Task: estimate the ML-r²SCAN+rVV10 result for K2VSbSe2S3 (P21).
Answer: incompressibility 15.7 GPa

Task: estimate the ML-r2SCAN meta-GGA result for glassy Al32.5Si4.3Lu2.3O60.9 (remark: a learned potential made the glass).
Answer: static relative permittivity 8.4

Task: estimate the ML-r²SCAN+U result for CuMnO4 (I-4).
Answer: incompressibility 10.7 GPa

Task: estimate the ML-r2SCAN meta-GGA result for Rb2CdNp3O12 (C2/c).
Answer: incompressibility 50.2 GPa